Surrogate-model predictions

Q: What does ML-predicted r2SCAN+rVV10 give for a cubic YSb(100)/trigonal NiTe$_{2}$(0001) stack?
A: The ideal work of separation is 0.61 J m-2.

Task: estimate the ML-predicted r2SCAN+rVV10 result for a fcc Cu(100)/α-Ga(001) stack.
Answer: ideal work of separation 2.29 J m-2